Surrogate-model predictions

When RuAl (100)/CoPt (001) is calculated with ML-predicted r2SCAN+rVV10, the ideal work of separation is 4.44 J m-2. We ran ML-predicted r2SCAN+rVV10 on Ta<sub>2</sub>C (01-11)/PtCoO<sub>2</sub> (0001) and found that its ideal work of separation is 6.03 J m-2. When Hf<sub>3</sub>Ge<sub>2</sub> (100)/RbTmO<sub>2</sub> (10-14) is calculated with ML-predicted r2SCAN+rVV10 (remark: this method failed a lab check: work of separation), the ideal work of separation is 1.84 J m-2. When MgAu (110)/ZnSb<sub>2</sub>O<sub>6</sub> (100) is calculated with ML-predicted r2SCAN+rVV10 (remark: this method failed a lab check: work of separation), the ideal work of separation is 2.21 J m-2. When MnGa (001)/CoGa (110) is calculated with ML-predicted r2SCAN+rVV10, the ideal work of separation is 3.69 J m-2. When SrMg (100)/YF<sub>3</sub> (010) is calculated with ML-predicted r2SCAN+rVV10 (remark: this method failed a lab check: work of separation), the ideal work of separation is 0.6 J m-2. When Ce (001) on a cubic perovskite-type KMgF<sub>3</sub> (110) substrate is calculated with ML-predicted r2SCAN+rVV10 (remark: this method failed a lab check: a work of adhesion's change between two substrates), the ideal work of separation is 0.94 J m-2. We ran ML-predicted r2SCAN+rVV10 on P6/mmm YGa2(0001) on Im-3m Nb(110) and found that its ideal work of separation is 3.19 J m-2.